Estimates, from a fitted model

For each compound: ML-estimated band-gap energy [electron-volts]; ML-estimated formation energy [eV atom⁻¹]
sodium thulium telluride NaTmTe2: 2.26, -1.46
magnesium nickel gallium oxide Mg1.02Ni0.05Ga1.94O4: 4.95, -2.54
Te0.39Se0.61: 1.14, -0.03
As4MgMnSn2: 0.52, -0.29
CsSrSiO3F (No. 187): 6.70, -3.23
strontium manganese oxide SrMn3O4: 2.60, -2.25
potassium tantalum tin sulfide KTaSnS5: 1.66, -0.98
zinc manganese gallium selenide Zn0.88Mn0.12Ga2Se4: 2.41, -0.79
Ca9B2Os3Pb3O24: 1.29, -2.36
lutetium nickel oxide Lu2NiO4 (No. 227): 3.28, -3.05
sodium iron tin selenide Na2FeSnSe4: 1.28, -0.77
KLa(TeO3)2: 3.79, -2.05
CuHgIO: 2.13, -0.48
lutetium tantalum tungsten oxide Lu9Ta3W2O27: 3.84, -3.40
Cu1.1Pt0.83Pd0.14In0.2425Ga0.7275S2.96 (No. 19): 1.35, -0.60
CsI0.99F0.01: 6.05, -1.82